Surrogate-model predictions

Compound & Theory & Remark & Work of separation [J/m^2] \\
\hline
P63/mmc ZrNi3(10-11) deposited on Cmce FeSi2(110) & ML-predicted r2SCAN+rVV10 & this method failed a lab check: work of separation & 4.6 \\